Ba2MgAg3Sb4 (barium magnesium silver antimonide) [P-4m2, No. 115] / ML-r2SCAN+rVV10 / plasma frequency 4.19 eV
Sn (tin) [I4_1/amd, No. 141], dilute Al impurity / ML-r²SCAN / heat of solution from its element 0.38 eV
stannite Cu2CdGeTe4, indium atom occupying a cadmium lattice site / ML-r2SCAN+rVV10 with HSE06 band edges (remark: further charges may be stable) / transition level above valence band (+1/0) 0.68 eV
Al2SeO6 [Pnnm, No. 58] / ML-G0W0 with spin-orbit coupling / estimated band gap 5.97 eV
glassy Sn0.49Mg0.36Si0.15O1.64 / ML-r2SCAN+rVV10 (remark: a learned potential made the glass) / Young's modulus 119 GPa
MnSi3P3 [P2_1, No. 4] / ML-r²SCAN / estimated band gap 0.29 eV
GaS2 [P1], interstitial Co, in the growth that favours it most / ML-r2SCAN+rVV10 with HSE06 band edges (remark: further charges may be stable) / formation energy with Fermi level in mid gap 1.47 eV
RhTe2/single-layer GeSe junction / ML-r2SCAN+rVV10 / unrelaxed work of separation 0.40 J/m²
Y2O2S (yttrium oxysulfide) [P-3m1, No. 164], nitrogen atom occupying a sulfur lattice site / ML-HSE (remark: further charges may be stable) / transition level above valence band (0/-1) 1.50 eV
double-layer CuBr2 / ML-r2SCAN+rVV10 (remark: this method failed a lab check) / work of separation 0.219 J/m²
Tl3TeCl7 [Cm, No. 8] / ML-HSE / estimated band gap 3.11 eV
ZrN(100)/single-layer PtSe2 junction / ML-r2SCAN+rVV10 with HSE06 band edges (remark: this method failed a lab check) / electron barrier 0.67 eV
YNb2VNi2Sn4Ir2 [Pmn2_1, No. 31] / ML-r²SCAN / hole mass 1.48 m_e
Bi2SbSe [R-3m, No. 166] / ML-r2SCAN+rVV10 / formation energy -0.07 eV/atom
Zr3Be on a-Al2O3 / ML-r²SCAN (remark: a learned potential made the glass; this method failed a lab check) / effective work function 3.67 eV
NiRuSb6 (nickel ruthenium antimonide) [C2/m, No. 12] / ML-r2SCAN+rVV10 / plasma frequency 0.87 eV